Surrogate-model predictions

According to estimated r2SCAN+rVV10, a MgGeP2(001)/PtAs2(110) junction has a W_sep of 1.74 J m⁻².
According to estimated r2SCAN+rVV10, a Ba2ZnSb2(110)/AgBr(111) junction has a W_sep of 1.01 J m⁻².
According to estimated r2SCAN+rVV10, a LuS(100)/HoTl(111) junction has a W_sep of 1.36 J m⁻².
According to estimated r2SCAN+rVV10, a HgIn(01-12)/Sr2NI(10-14) junction (remark: this method failed a lab check: work of separation) has a W_sep of 0.83 J m⁻².
At the estimated r2SCAN+rVV10 level, a ZrRu(100)/Ni2Si(100) junction shows a W_sep of 4.68 J m⁻².
At the estimated r2SCAN+rVV10 level, a HoAs(100)/CuInTe2(001) junction (remark: this method failed a lab check: work of separation) shows a W_sep of 0.65 J m⁻².
According to estimated r2SCAN+rVV10, a CoSn(10-10)/Sr3SnO(100) junction has a W_sep of 1.75 J m⁻².
According to estimated r2SCAN+rVV10, Cu3Au(111) on GaN(10−10) (wurtzite structure) (remark: this method failed its lab check) has a W_sep of 1.81 J m⁻².
At the estimated r2SCAN+rVV10 level, a MoP2(021)/ThSe(100) junction shows a W_sep of 1.9 J m⁻².
At the estimated r2SCAN+rVV10 level, a NbAs2(20-1)/Ti9Se2(010) junction shows a W_sep of 2.44 J m⁻².
According to estimated r2SCAN+rVV10, a FeP2(001)/BiGaO3(001) junction has a W_sep of 1.45 J m⁻².
At the estimated r2SCAN+rVV10 level, a MnGa(001)/TiO2(101) (I41/amd) junction (remark: this method failed a lab check: work of separation) shows a W_sep of 1.87 J m⁻².
At the estimated r2SCAN+rVV10 level, CuPd(110) on a tungsten carbide-type MoC(10−11) substrate (remark: this method has passed no lab check, and failed one on pairs that react) shows a W_sep of 3.49 J m⁻².
At the estimated r2SCAN+rVV10 level, an Ag3PSe4(010)/Bi4O7(010) junction shows a W_sep of 0.54 J m⁻².
At the estimated r2SCAN+rVV10 level, Fm-3m Al(110) on P63/m AcCl3(10-10) (remark: this method failed a lab check: work of separation) shows a W_sep of 0.25 J m⁻².
At the estimated r2SCAN+rVV10 level, a LaSn3(110)/ZrTe3(001) junction shows a W_sep of 0.9 J m⁻².
According to estimated r2SCAN+rVV10, Fddd TiSi2(001) on P63/mmc Mg(10-10) has a W_sep of 1.69 J m⁻².
At the estimated r2SCAN+rVV10 level, a CuGaS2(101)/BaSnO3(110) junction shows a W_sep of 1.36 J m⁻².
According to estimated r2SCAN+rVV10, I4/mcm Hf2Si(001) on Pm-3m Mg3NF3(100) (remark: this method failed a lab check: work of separation) has a W_sep of 1.87 J m⁻².
At the estimated r2SCAN+rVV10 level, a BaTiF6(01-12)/SiO2(001) (P41212) junction shows a W_sep of 2 J m⁻².
At the estimated r2SCAN+rVV10 level, Pnma SrSnO3(001) on F-43m BP(110) shows a W_sep of 2.31 J m⁻².
According to estimated r2SCAN+rVV10, a Li2O(111)/BP(111)B junction has a W_sep of 1.31 J m⁻².
According to estimated r2SCAN+rVV10, a BaAgSb(10-10)/Sr2SnS4(010) junction has a W_sep of 0.93 J m⁻².
According to estimated r2SCAN+rVV10, a Cu3Au(110)/HfC(100) junction has a W_sep of 2.41 J m⁻².